Estimated by a model fitted to DFT

## P4/nmm ZrS(001) on P21/m Pt6Si5(001)
ML-r2SCAN+rVV10 results
work of separation: 1.53 J m-2

## rhombohedral B$_{13}$C$_2$(0001)/hexagonal Ru(10-11) interface
ML-r2SCAN+rVV10 results
work of separation: 4.92 J m-2

## P6222 TaGe2(10-10) on P-3m1 TiTe2(0001)
ML-r2SCAN+rVV10 results
work of separation: 1.13 J m-2

## cubic FeRh(110)/TiSi$_2$(010) (Fddd) interface
ML-r2SCAN+rVV10 results
work of separation: 3.29 J m-2

## cubic PtAl(100)/triclinic Ca$_2$V$_2$O$_7$(100) interface
ML-r2SCAN+rVV10 results
remark: this method failed a lab check: work of separation
work of separation: 1.32 J m-2

## R32 Ni3S2(10-11) on I-42d CuGaSe2(110)
ML-r2SCAN+rVV10 results
remark: this method failed a lab check: work of separation
work of separation: 0.72 J m-2

## C2/m Y2Si2O7(110) on R-3m RbTmS2(0001)
ML-r2SCAN+rVV10 results
work of separation: 0.23 J m-2

## cubic K$_2$SnCl$_6$(100)/tetragonal BaS$_3$(100) interface
ML-r2SCAN+rVV10 results
work of separation: 0.42 J m-2

## pyrochlore Bi$_2$Ru$_2$O$_7$(111)/rhombohedral BaSiF$_6$(11-20) interface
ML-r2SCAN+rVV10 results
remark: this method failed a lab check: work of separation
work of separation: 0.52 J m-2

## tetragonal ZrSiS(001)/hexagonal CdS(11-20) interface
ML-r2SCAN+rVV10 results
remark: this method failed a lab check: work of separation
work of separation: 0.36 J m-2

## fluorite-type NiSi$_2$(111)/cubic BAs(110) interface
ML-r2SCAN+rVV10 results
remark: this method failed a lab check: work of separation
work of separation: 1.72 J m-2

## monoclinic Nb$_6$C$_5$(021)/fcc Au(110) interface
ML-r2SCAN+rVV10 results
work of separation: 2.76 J m-2

## I41/amd Sn(101) on Pbam Pb3O4(110)
ML-r2SCAN+rVV10 results
remark: this method failed a lab check: work of separation
work of separation: 0.73 J m-2

## R-3m PtCoO2(11-20) on I-42d SiO2(101)
ML-r2SCAN+rVV10 results
remark: this method failed a lab check: work of separation
work of separation: 2.1 J m-2

## P63/mcm Hf5Si3(0001) on F-43m GaAs(111)B
ML-r2SCAN+rVV10 results
remark: this method failed a lab check: work of separation
work of separation: 2.98 J m-2

## cubic NdB$_6$(111)/P-AuBr(001) interface
ML-r2SCAN+rVV10 results
remark: this method failed a lab check: work of separation
work of separation: 0.42 J m-2